Learned estimates of DFT results for materials that may not exist:

IrNi3 (Pm-3m), Ir and Ni on each other's sites, charge: 0 | ML-r2SCAN meta-GGA | formation energy of a close antisite pair 0.20 eV
Zn4CaMn2O6S2 (P-4m2), Ca and Zn on each other's sites, charge: 0 | ML-r2SCAN meta-GGA | formation energy of a close antisite pair 1.11 eV
orthorhombic vanadium phosphide (Cmcm), V–P antisite pair, charge: 0 | ML-r2SCAN meta-GGA | formation energy of a close antisite pair 5.91 eV
Mg14CrCu (P-6m2), Mg and Cu on each other's sites, charge: 0 | ML-r2SCAN meta-GGA | formation energy of a close antisite pair 0.10 eV
cubic hafnium pyroarsenate (Pa$\bar{3}$), Hf–As antisite pair, charge: 0 | ML-r2SCAN meta-GGA | formation energy of a close antisite pair 3.09 eV
orthorhombic strontium titanate (Pnma), Sr–Ti antisite pair, charge: 0 | ML-r2SCAN meta-GGA | formation energy of a close antisite pair 5.72 eV
orthorhombic Ti$_{6}$Zr$_{2}$Er$_{4}$LiNa$_{3}$O$_{24}$ (Pmc2$_{1}$), Na–Er antisite pair, charge: 0 | ML-r2SCAN+U | formation energy of a close antisite pair 0.56 eV
Li2BeGeS4 (I-42m), Be and Li on each other's sites, charge: 0 | ML-r2SCAN meta-GGA | formation energy of a close antisite pair 0.41 eV
Mn2AlFe10Si7 (I4), Fe and Si on each other's sites, charge: 0 | ML-r2SCAN meta-GGA | formation energy of a close antisite pair 0.55 eV
Ge2SeS (Pmc21), S and Se on each other's sites, charge: 0 | ML-r2SCAN+rVV10 | formation energy of a close antisite pair -0.06 eV
tetragonal Pt$_{2}$SeS (P$\bar{4}$m2), Pt–S antisite pair, charge: 0 | ML-r2SCAN meta-GGA | formation energy of a close antisite pair 2.93 eV
orthorhombic GaFe$_{7}$ (Immm), Ga–Fe antisite pair, charge: 0 | ML-r2SCAN meta-GGA | formation energy of a close antisite pair 0.05 eV
cubic Al$_{2}$Ru$_{3}$O (P4$_{1}$32), Al–Ru antisite pair, charge: 0 | ML-r2SCAN meta-GGA | formation energy of a close antisite pair 1.34 eV
orthorhombic Cr$_{3}$P$_{4}$O$_{16}$ (Cccm), O–P antisite pair, charge: 0 | ML-r2SCAN+U | formation energy of a close antisite pair 6.99 eV
monoclinic ZrY$_{2}$GeTe$_{6}$ (C2/m), Y–Zr antisite pair, charge: 0 | ML-r2SCAN+rVV10 | formation energy of a close antisite pair 0.12 eV
orthorhombic Pd$_{4}$Sc$_{3}$Si$_{4}$ (Immm), Si–Pd antisite pair, charge: 0 | ML-r2SCAN meta-GGA | formation energy of a close antisite pair 1.12 eV